Surrogate-model predictions

| compound | symmetry | system | functional | result |
|---|---|---|---|---|
| monoclinic ZrO2 | - | nearest-neighbor W_Zr–Sr_Zr pair | ML-estimated HSE06 | Eb (isolated defects minus complex) for Fermi level at the conduction band minimum -0.23 eV |
| wurtzite ZnO | P6_3mc, No. 186 | nearest-neighbor Cr_i–S_O pair | ML-estimated HSE06 | Eb (isolated defects minus complex) for S_O^{0} + Cr_i^{3+} → (S_O-Cr_i)^{3+} 0.1 eV |
| Si-I | - | nearest-neighbor Co_i–S_Si pair | ML-predicted HSE06 | Eb (isolated defects minus complex) for S_Si^{0} + Co_i^{+} → (S_Si-Co_i)^{+} 0.9 eV |
| rutile TiO2 | P42/mnm | Cl on O's site next to Mg on Ti's site | ML-predicted HSE06 | Eb (isolated defects minus complex) for Cl_O^{3+} + Mg_Ti^{2-} → (Cl_O-Mg_Ti)^{+} 0.65 eV |
| α-quartz GeO2 | - | nearest-neighbor F_i–Sc_Ge pair | surrogate HSE06 | Eb (isolated defects minus complex) for neutral defects 1.35 eV |
| zinc-blende CdTe | F-43m, No. 216 | nearest-neighbor N_i–V_Cd pair | ML-estimated HSE06 | Eb (isolated defects minus complex) for Fermi level at the valence band maximum 1.12 eV |
| InGaZnO4 (indium gallium zinc oxide) | P2/m, No. 10 | nearest-neighbor Sn_Ga–Be_Ga pair, an ordered alloy | ML-estimated HSE06 | Eb (isolated defects minus complex) for Fermi level at the conduction band minimum 0.52 eV |
| 2H-WSe2 | - | nearest-neighbor F_i–Lu_W pair | ML-HSE06 | Eb (isolated defects minus complex) for neutral defects 1.06 eV |
| hexagonal BN | - | nearest-neighbor V_B–Y_B pair | ML-HSE06 | Eb (isolated defects minus complex) for Y_B^{+} + V_B^{0} → (Y_B-V_B)^{+} 4.41 eV |
| ZnTe | F-43m | Ga on Zn's site next to Hf on Zn's site | surrogate HSE06 | Eb (isolated defects minus complex) for neutral defects 0.2 eV |
| α-Al2O3 | R-3c | Nb on Al's site next to Zn on Al's site | ML-predicted HSE06 | Eb (isolated defects minus complex) for Fermi level at the valence band maximum -0.34 eV |
| zircon-type ZrSiO4 | - | nearest-neighbor Ti_Zr–La_Zr pair | ML-predicted HSE06 | Eb (isolated defects minus complex) for Fermi level at the valence band maximum 0.17 eV |
| zinc-blende GaP | F-43m, No. 216 | nearest-neighbor Mg_Ga–Cl_P pair | estimated HSE06 | Eb (isolated defects minus complex) for neutral defects 2.57 eV |
| baddeleyite-type HfO2 | - | nearest-neighbor O_i–B_Hf pair | ML-predicted HSE06 | Eb (isolated defects minus complex) for neutral defects 1.45 eV |
| wurtzite BeO | P63mc | Y on Be's site next to interstitial F | ML-estimated HSE06 | Eb (isolated defects minus complex) for Y_Be^{+} + F_i^{-} → (Y_Be-F_i)^{0} 1.67 eV |
| periclase (MgO) | - | nearest-neighbor Ni_i–La_Mg pair | ML-estimated HSE06 | Eb (isolated defects minus complex) for La_Mg^{+} + Ni_i^{+} → (La_Mg-Ni_i)^{2+} -0.43 eV |
| zinc-blende InP | F-43m, No. 216 | nearest-neighbor Li_i–O_P pair | ML-predicted HSE06 | Eb (isolated defects minus complex) for neutral defects 0.58 eV |
| 4H-SiC | - | nearest-neighbor Ni_i–F_C pair | ML-predicted HSE06 | Eb (isolated defects minus complex) for F_C^{+} + Ni_i^{0} → (F_C-Ni_i)^{+} 1.21 eV |
| alpha-quartz SiO2 | P3_221, No. 154 | nearest-neighbor Se_O–C_Si pair | estimated HSE06 | Eb (isolated defects minus complex) for C_Si^{0} + Se_O^{0} → (C_Si-Se_O)^{0} 1.14 eV |
| CuAu-type In0.5Ga0.5As | - | nearest-neighbor C_i–Fe_In pair, an ordered alloy | ML-estimated HSE06 | Eb (isolated defects minus complex) for Fermi level in the middle of the gap 1.11 eV |
| cubic Sc2O3 | Ia-3, No. 206 | nearest-neighbor C_Sc–Al_Sc pair | surrogate HSE06 | Eb (isolated defects minus complex) for Al_Sc^{0} + C_Sc^{+} → (Al_Sc-C_Sc)^{+} 0.62 eV |
| beta-Ga2O3 | - | nearest-neighbor Mo_Ga–Lu_Ga pair | ML-estimated HSE06 | Eb (isolated defects minus complex) for Fermi level in the middle of the gap 0.05 eV |
| bixbyite In2O3 | Ia-3 | Mo on In's site next to interstitial N | estimated HSE06 | Eb (isolated defects minus complex) for neutral defects 1.88 eV |
| zircon-type HfSiO4 | - | nearest-neighbor N_i–W_Hf pair | ML-HSE06 | Eb (isolated defects minus complex) for W_Hf^{-} + N_i^{2-} → (W_Hf-N_i)^{3-} 0.43 eV |